A fitted model's guesses (not calculations):

SmMn2 in Cmcm was studied in ML-r2SCAN meta-GGA, where its unscreened plasma frequency equals 2.00 eV.

Within ML-r2SCAN meta-GGA, Mo31Rh5Al4 in P4/mmm is found to have an unscreened plasma frequency of 3.16 eV.

Within ML-r2SCAN meta-GGA, SmRuZr in Pnma is found to have an unscreened plasma frequency of 2.91 eV.

K2PuZrTe4 in P2/m was studied in ML-r2SCAN+rVV10, where its unscreened plasma frequency equals 1.38 eV.

Ag2AuGeIn4 in I-42m was studied in ML-r2SCAN+rVV10, where its unscreened plasma frequency equals 5.77 eV.

Within ML-r2SCAN meta-GGA, Sr2Cu5Ga5 in Amm2 is found to have a r2SCAN plasma frequency of 3.59 eV.

Within ML-r2SCAN meta-GGA, Ca2Sc3S6 in C2/m is found to have an unscreened plasma frequency of 2.76 eV.

Within ML-r2SCAN+rVV10, Ta4TcTe10 in Cm is found to have an unscreened plasma frequency of 1.40 eV.

La3Au8Ge3 in C2/m was studied in ML-r2SCAN meta-GGA, where its unscreened plasma frequency equals 3.29 eV.

Within ML-r2SCAN meta-GGA, Ba21Sr8Sn7 in P-62m is found to have an unscreened plasma frequency of 0.77 eV.

Ni2Pd in Cmcm was studied in ML-r2SCAN meta-GGA, where its unscreened plasma frequency equals 5.78 eV.

Sm2Hf3Ir4 in C2/m was studied in ML-r2SCAN meta-GGA, where its r2SCAN plasma frequency equals 2.98 eV.